Machine-learning estimates, not calculations

Ta(110)/ZrC(001) interface by ML-estimated r2SCAN+rVV10 (remark: this method has passed no lab check, and failed one on pairs that react) → work of separation (WoS) 3.53 J/m²
LuRh$_2$(111) [Fd$\bar{3}$m] grown on K$_3$Bi(0001) [P6$_3$/mmc] by ML-estimated r2SCAN+rVV10 (remark: this method failed a lab check: work of separation) → work of interfacial separation 1.14 J/m²
BAs(100) [F$\bar{4}$3m] grown on Zr$_3$GeO$_8$(001) [I$\bar{4}$2m] by ML-estimated r2SCAN+rVV10 → work of interfacial separation 2.01 J/m²
SrHg(110) [Pm$\bar{3}$m] grown on Pt(111) [Fm$\bar{3}$m] by ML-estimated r2SCAN+rVV10 → work of interfacial separation 3.11 J/m²
HfB$_2$(0001) [P6/mmm] grown on GaAs(111)B [F$\bar{4}$3m] by ML-estimated r2SCAN+rVV10 (remark: this method failed a lab check: work of separation) → work of interfacial separation 3.66 J/m²
Rh(001) on Si-ended V3Si(111) (A15 structure) by ML-estimated r2SCAN+rVV10 (remark: this method has passed no lab check, and failed one on pairs that react) → work of separation (WoS) 5.69 J/m²
Fm-3m Ag(110) on Pm-3m ScPt(111) by ML-estimated r2SCAN+rVV10 → work of interfacial separation 2.45 J/m²
Ta$_2$N(10$\bar{1}$0) [P$\bar{3}$1m] grown on MgGeN$_2$(010) [Pna2$_1$] by ML-estimated r2SCAN+rVV10 (remark: this method failed a lab check: work of separation) → work of interfacial separation 3.8 J/m²
Mo$_5$Si$_3$(100) [I4/mcm] grown on ZrTe(10$\bar{1}$1) [P$\bar{6}$m2] by ML-estimated r2SCAN+rVV10 → work of interfacial separation 3.09 J/m²
Pt(111)/B-terminated ZrB$_2$(0001) interface by ML-estimated r2SCAN+rVV10 (remark: this method has passed no lab check, and failed one on pairs that react) → work of separation (WoS) 4.69 J/m²
Y$_2$C(10$\bar{1}$4) [R$\bar{3}$m] grown on CsAu(110) [Pm$\bar{3}$m] by ML-estimated r2SCAN+rVV10 (remark: this method failed a lab check: work of separation) → work of interfacial separation 1.09 J/m²
MoSi$_2$(001) [I4/mmm] grown on CdSe(11$\bar{2}$0) [P6$_3$mc] by ML-estimated r2SCAN+rVV10 (remark: this method failed a lab check: work of separation) → work of interfacial separation 0.93 J/m²